Approximate values from a learned model for materials that may not exist:

Ti3CuAl2N in Fd-3m by ML-r²SCAN → bulk modulus B$_0$ 165 GPa
BeO$_7$S$_3$Sc$_6$ in Cmcm, orthorhombic by ML-r²SCAN → clamped-ion permittivity ε$_∞$ computed with the r2SCAN functional 5.27
copper magnesium tin sulfide (Cu$_2$MgSnS$_4$) in I-42m, tetragonal, Li dopant on a Mg site by ML-r2SCAN with HSE06 band edges (remark: further charges may be stable) → (1−/0) CTL above the VBM 0.08 eV
non-crystalline La$_{21.7}$Ti$_{15.7}$O$_{59.4}$N$_{3.1}$ by ML-r2SCAN+rVV10 (remark: a learned potential made the glass) → energy of formation ΔE$_f$ -3.53 eV atom⁻¹
Co$_2$Ga$_3$Ge$_2$RuSr$_4$ in Fm-3m, cubic, (110) surface plane by ML-RPBE → DFT-RPBE adsorption energy E$_{ads}$ of C 2.19 eV
non-crystalline gallium-arsenic-antimony-selenium (22 at.% Ga, 6 at.% As, 7 at.% Sb and 65 at.% Se) by ML-r2SCAN+rVV10 (remark: a learned potential made the glass) → volumetric mass density 4.71 g cm⁻³
Mg$_4$NiO$_5$ in P-3m1, trigonal by ML-r2SCAN+U → hole mass 3.9 m₀
cubic V(100)/rhombohedral BaTiO$_3$(11-20) junction by ML-r2SCAN+rVV10 (remark: this method failed a lab check) → separation work 2.28 J/m²
amorphous Al48Si30Hf22 oxide by ML-r²SCAN (remark: a learned potential made the glass) → static dielectric constant 8.7
Fe$_2$O$_7$Ti$_2$ in Fd-3m, cubic by ML-r2SCAN+U → predicted energy gap 1.93 eV
non-crystalline Ti$_{11.9}$Ta$_{11.3}$Si$_{8.2}$O$_{68.6}$ by an ML model of a learned potential → volumetric mass density 4.64 g cm⁻³
F-43m AlAs(110) on P21/c Ba2TiO4(10-1) by ML-r2SCAN+rVV10 (remark: this method failed a lab check) → separation work 1.46 J/m²
Al$_5$GeNi$_2$Pd$_3$Tm$_2$ in Pmn2$_1$, orthorhombic by ML-r²SCAN → Drude plasma frequency 4.07 eV
amorphous Si63Al22Y15 oxynitride with 31% N by ML-r2SCAN with HSE06's shift (remark: a learned potential made the glass; this method failed a lab check) → predicted optical gap E$_{opt}$ from Tauc extrapolation 5.12 eV
BaGe$_2$HfO$_7$ in C2, monoclinic by ML-r²SCAN → elastic shear modulus 55 GPa
As$_3$InO$_6$ in P2$_1$/c, monoclinic by ML-r2SCAN+rVV10 → bulk modulus B$_0$ 34.4 GPa
Ac$_2$La$_3$Li$_9$P$_2$Sb$_6$ in P-3m1, trigonal by ML-r²SCAN → m$_e$* 0.41 m₀
Hf in P63/mmc, dilute Te solute by ML-r²SCAN → solution energy relative to the elemental solute -0.29 eV
MnNdPTe in P4/nmm, tetragonal by ML-r2SCAN and HSE06 → static dielectric constant ε$_0$ 17.7
Ba$_3$Cl$_4$Li$_2$O$_7$V$_2$ in C2/m, monoclinic by ML-r²SCAN → static dielectric constant ε$_0$ 11.2
amorphous Si54N28Y18 oxide by ML-r2SCAN with HSE06's shift (remark: a learned potential made the glass; this method failed a lab check) → predicted optical gap E$_{opt}$ from Tauc extrapolation 5.08 eV
non-crystalline antimony-selenium-sulfur (31 at.% Sb, 18 at.% Se and 51 at.% S) by ML-r2SCAN+rVV10 (remark: a learned potential made the glass) → volumetric mass density 4.11 g cm⁻³
Ca$_3$Ir deposited on ZrO$_2$ by ML-r²SCAN (remark: a learned potential made the glass; this method failed a lab check) → effective work function 3.56 eV
Al$_7$As$_7$MnS$_8$Zn$_7$ in P2$_1$2$_1$2$_1$, orthorhombic by ML-evGW0 → predicted energy gap 2.89 eV